Crystal	Functional	Remark	EF − Ev at the interface [eV]
PtSi (100) (Pnma)/AlP (110) (F-43m) interface	ML-r²SCAN+rVV10 with HSE06 band edges	this method failed a lab check	1.37
NiMnSb (111) (F-43m)/CuGaSe2 (103) (I-42d) interface	ML-r²SCAN+rVV10 with HSE06 band edges	this method failed a lab check	0.63
Fe (100) (Im-3m)/Bi2OS2 (001) (P4/nmm) interface	ML-r²SCAN+rVV10 with HSE06 band edges	this method failed a lab check	1.31
Cu (100) (Fm-3m)/Bi2OS2 (001) (P4/nmm) interface	ML-r²SCAN+rVV10 with HSE06 band edges	this method failed a lab check	1.33